Estimated by a model fitted to DFT

crystal  space group  system  functional  result
4H-CSi  -  substitutional chlorine on the carbon site adjacent to substitutional vanadium on the carbon site  estimated DFT-HSE06  E_bind ((Cl_C–vanadium_C)• from Cl_C• + vanadium_C×, energy cost of separating the pair) 0.99 eV
monoclinic HfO2  P2_1/c  aluminum–vacancy complex (Al_Hf–Vac_Hf)  estimated DFT-HSE06  E_bind ((Al_Hf–Vac_Hf)× from Al_Hf× + Vac_Hf×, energy cost of separating the pair) 1.17 eV